# Output of a DFT surrogate for real and hypothetical materials (not calculations)

VSe2/MoSe2 monolayer contact; ML-r2SCAN+rVV10 with HSE06 band edges (remark: this method failed a lab check); Ec − EF at the interface 1.3 eV
NaSbH6 [R-3]; ML-HSE06; predicted band gap Eg 3.5 eV
NiHf4Sb4 [C2/m]; ML-r2SCAN; shear modulus of elasticity 54 GPa
MgS2O3 [Pnma], oxygen vacancy (VO); ML-DD-RSH-CAM (remark: further charges may be stable); transition level ε(+/0) measured from the VBM 2.7 eV
BiGa2Cu8 [C2/m]; ML-r2SCAN; predicted band gap Eg 0.0 eV
non-crystalline AlBON (24.5 at.% Al, 19.3 at.% B, 37.1 at.% O and 19.1 at.% N); ML-r2SCAN (remark: a learned potential made the glass); low-frequency dielectric constant 7.3
non-crystalline niobium aluminum oxide (Nb0.55Al0.45O2.05); ML-r2SCAN (remark: a learned potential made the glass); low-frequency dielectric constant 15
non-crystalline tantalum barium oxide (Ta0.56Ba0.44O1.84); ML-r2SCAN (remark: a learned potential made the glass); low-frequency dielectric constant 14
non-crystalline Zr-Hf-Si-O (cation ratio Zr:Hf:Si = 45:34:21); ML-r2SCAN+rVV10 (remark: a learned potential made the glass); E_form -3.5 eV/atom
amorphous Si98Fe2 oxide; ML-r2SCAN with HSE06's shift (remark: a learned potential made the glass; this method failed a lab check); predicted optical band gap Eg from the Tauc plot 6.8 eV
Zn4Sr3 [R-3m]; ML-r2SCAN; enthalpy of formation -0.2 eV/atom
P-3m1 MgBr2(0001) on C2/m Ga2O3(100); ML-r2SCAN+rVV10 (remark: this method failed a lab check); interfacial work of separation 0.2 J m-2
calcium pyroniobate (Ca2Nb2O7) [P-1]; ML-HSE06; ε_inf 3.4
RhNi2Nb [Pmmn]; ML-r2SCAN, quasi-harmonic to first order; mean linear thermal expansion coefficient at 300 K from r2SCAN 9 10⁻⁶/K
PbS(100)/CaZn2As2(10-11) interface; ML-r2SCAN+rVV10 with HSE06 band edges; valence-band offset (PbS minus CaZn2As2) -0.7 eV
NbSi2/ZnSe(001) metal-semiconductor junction; ML-r2SCAN; energy per unit interface area 1.4 J m-2
non-crystalline silicon tantalum magnesium oxide (Si0.51Ta0.41Mg0.08O2.125); ML-r2SCAN (remark: a learned potential made the glass); E_form -2.9 eV/atom
fcc indium, Cr as a dilute alloying solute; ML-r2SCAN; E_sol relative to the pure solute element 0.8 eV
Hf5K10O2F30 [C2/m]; ML-r2SCAN+rVV10; K0 40 GPa
Sr6Si3N8 [C2/c]; ML-r2SCAN; enthalpy of formation -1.3 eV/atom
LaGaTe [R-3m]; ML-HSE06; predicted band gap Eg 0.0 eV
Ta3B [P2/m], (001) surface; ML-r2SCAN; r²SCAN ΔE_ads(H) -1.3 eV
bilayer of Ge(OH)2; ML-r2SCAN+rVV10 (remark: this method failed a lab check); work of adhesion 0.48 J m-2
Zr3Ga4O12 [P-1], (111) surface; ML-r2SCAN+rVV10; ionization potential 7.1 eV
PbNaCsF6 [P-1]; ML-r2SCAN; CBM effective mass 1.3 m₀
HfGa2O5 [P63/mmc], 300 K; ML-r2SCAN; isotopically pure lattice thermal conductivity 8 W/(m K)
GaAlGe [Pnma]; ML-r2SCAN; shear modulus of elasticity 20 GPa
BaZn2AuGe [I4mm]; ML-r2SCAN; K0 64 GPa
RaOHI [Pm], iodine vacancy (VI); ML-DD-RSH-CAM (remark: further charges may be stable); transition level ε(+/0) measured from the VBM 5.0 eV
Re2Rb4O9 [C2/c]; ML-HSE06; predicted band gap Eg 4.2 eV
TlLi2SbBr6 [R-3]; ML-HSE06; predicted band gap Eg 3.0 eV
GeClF3 [Cmc21], (100) surface; ML-r2SCAN+rVV10; ionization potential 9.3 eV